Machine-learning estimates, not calculations

Calculations on rhenium interstitial migration in ordered zinc blende In$_{0.5}$Ga$_{0.5}$As (space group P-4m2) (q=+2) with ML-estimated r2SCAN meta-GGA yield a migration barrier of 1.04 eV. With ML-estimated HSE06 hybrid DFT, we obtain for Cd migration by the vacancy mechanism in GeO2 (space group P42/mnm) (rutile, on Ge's site, paired with a vacancy of Ge, charge -6) a migration barrier of 2.46 eV. With estimated r2SCAN meta-GGA, we obtain for ruthenium interstitial migration in orthorhombic disilicon dinitride oxide (space group Cmc2$_1$) (q=0) a migration barrier of 0.72 eV. Calculations on V$_{\mathrm{Y}}$-mediated Li$_{\mathrm{Y}}$ diffusion in bixbyite yttrium sesquioxide (space group Ia-3) (q=-5) with ML-HSE06 hybrid DFT yield a migration barrier of 1.86 eV. Calculations on carbon interstitial migration in ordered zinc blende Si$_{0.5}$Ge$_{0.5}$ (space group F-43m) (q=+2) with ML-estimated HSE06 hybrid DFT yield a migration barrier of 0.88 eV. Calculations on Ga migration by the interstitial mechanism in Si (space group Fd-3m) (diamond-cubic, charge -1) with ML-r2SCAN meta-GGA yield a migration barrier of 0.83 eV. With surrogate r2SCAN meta-GGA, we obtain for V$_{\mathrm{C}}$-mediated Sr$_{\mathrm{C}}$ diffusion in 4H-carborundum (space group P6$_3$mc) (q=-2) a migration barrier of 4.3 eV. With surrogate HSE06 hybrid DFT, we obtain for carbon interstitial migration in zinc blende ZnSe (space group F-43m) (q=0) a migration barrier of 1.21 eV. With ML-estimated r2SCAN meta-GGA, we obtain for V$_{\mathrm{Y}}$-mediated Hf$_{\mathrm{Y}}$ diffusion in rhombohedral yttrium oxide fluoride (space group R-3m) (q=-2) a migration barrier of 3.32 eV. Calculations on V$_{\mathrm{Zn}}$-mediated Sb$_{\mathrm{Zn}}$ diffusion in zinc blende ZnTe (space group F-43m) (q=-2) with ML-predicted r2SCAN meta-GGA yield a migration barrier of 1.43 eV. Calculations on titanium interstitial migration in wurtzite beryllium monoxide (space group P6$_3$mc) (q=+2) with ML-r2SCAN meta-GGA yield a migration barrier of 1.68 eV. Calculations on molybdenum interstitial migration in bixbyite diindium trioxide (space group Ia-3) (q=+6) with ML-estimated r2SCAN meta-GGA yield a migration barrier of 1.69 eV. Calculations on Hf migration by the vacancy mechanism in CdTe (space group F-43m) (zinc-blende, on Cd's site, paired with a vacancy of Cd, charge -2) with surrogate r2SCAN meta-GGA yield a migration barrier of 1.5 eV. With estimated HSE06 hybrid DFT, we obtain for boron interstitial migration in zinc blende gallium(III) antimonide (space group F-43m) (q=-1) a migration barrier of 0.79 eV. With ML-predicted r2SCAN meta-GGA, we obtain for tungsten interstitial migration in zircon-type hafnium(IV) silicate (space group I4$_1$/amd) (q=+4) a migration barrier of 1.07 eV. With ML-predicted HSE06 hybrid DFT, we obtain for potassium interstitial migration in zinc blende boron nitride (space group F-43m) (q=+1) a migration barrier of 1.71 eV.